About these data: all values are estimated by a machine-learned model of the named method and are neither calculated nor measured. Some random noise has been added.

Surrogate hybrid DFT (HSE06) binding energy of the complex (> 0 is attractive) for neutral defects for gold in an interstitial position paired with chromium in an interstitial position in zincblende SiGe (#216, ordered arrangement of the alloy atoms): about 0.68 eV.
What does surrogate hybrid DFT (HSE06) give for the binding energy (positive if they attract) (between neutral defects) of Ge on W's site next to interstitial C in 2H-WSe2 (P63/mmc)? 1.6 eV.
With exchange and correlation described by surrogate hybrid DFT (HSE06), the interstitial trapping energy for interstitial Cr added to a vacant site bordered by four Sn in substitutional positions in diamond cubic elemental silicon (Fd-3m) (remark: all defects neutral) is 1.5 eV.
Surrogate DFT (r2SCAN) work of separation after relaxation for Cu (111) deposited over P at an areal density of 6.7 nm^-2 on B-terminated aluminium diboride-structured TaB2 (0001) (remark: not checked against measurements): 1.2 J/m^2.
The surrogate DFT (r2SCAN) functional places the solute segregation energy (energy with the dopant at its preferred interface site less that with it in the semiconductor) for the Ru/Si (111) interface with the Cr_i defect (remark: an idealized interface) at about -2.15 eV.
In surrogate DFT (r2SCAN), the interfacial dopant segregation energy associated with an interface between ScPt3 and Si (111) containing substitutional P on the Si site (remark: an idealized interface) is -1.1 eV.
Method: surrogate r2SCAN+rVV10; property: relaxed work of separation; structure: Au (111) deposited over Cl at 5.6 atoms per nm² on Co2Si-structured Ni2Si (210) (remark: this method has passed no lab check, and failed one on pairs that react); value: 0.4 J/m^2.
We consider a complex of S substituting for Te and the W interstitial in CdTe, for which the surrogate hybrid DFT (HSE06) binding energy (positive if they attract) (between neutral defects) is 0.96 eV.
